At the ML-r2SCAN+rVV10 shifted to the HSE06 gap level, C28H22Ag2Cl2O8 (space group P-1, no. 2) shows a refractive index at 589 nm of 1.94. At the ML-r2SCAN shifted to the HSE06 gap level, Ba2HfOS3 (space group Pnma, no. 62) shows a refractive index at 589 nm of 2.31. At the ML-r2SCAN shifted to the HSE06 gap level, NaAlSbH (space group P63mc, no. 186) shows a refractive index at 589 nm of 2.93. According to ML-r2SCAN+U+rVV10 shifted to the HSE06 gap, TlMnFe2Cl8 (space group P1) has a refractive index at 589 nm of 2.03. According to ML-r2SCAN+rVV10 shifted to the HSE06 gap, C6H20CdN10 (space group P-1, no. 2) has a refractive index at 589 nm of 1.68. At the ML-r2SCAN shifted to the HSE06 gap level, CaBiZnF7 (space group P21/c, no. 14) shows a refractive index at 589 nm of 1.60. According to ML-r2SCAN shifted to the HSE06 gap, SrSnP14 (space group Pnma) has a refractive index at 589 nm of 3.54. At the ML-r2SCAN+rVV10 shifted to the HSE06 gap level, NaLiCeGeCl10 (space group P1, no. 1) shows a refractive index at 589 nm of 1.91. At the ML-r2SCAN shifted to the HSE06 gap level, SrIn2GeO6 (space group Iba2, no. 45) shows a refractive index at 589 nm of 1.92. According to ML-r2SCAN+U shifted to the HSE06 gap, DyAu3Fe4O12 (space group Im-3, no. 204) has a refractive index at 589 nm of 2.74. According to ML-r2SCAN+U shifted to the HSE06 gap, BaMn(SeO4)2 (space group P321) has a refractive index at 589 nm of 1.76. According to ML-r2SCAN shifted to the HSE06 gap, Rb3PdH5 (space group P4/mbm, no. 127) has a refractive index at 589 nm of 1.81.